{"compound": "triclinic C3H4BN2Cl3", "space_group": "P-1, no. 2", "system": "O atom occupying a Cl lattice site (O_Cl)", "method": "ML-r²SCAN+rVV10 with HSE06 band edges", "remark": "further charges may be stable", "(-1/0) defect level above the top of the valence band [eV]": 1.41}